crystal  theory  remark  barrier height ΦBp [eV]
MnSb (10-10) (P6₃/mmc) on ScPdSb (110) (F-43m)  ML-r²SCAN+rVV10 with HSE06 band edges  this method failed a lab check  -0.1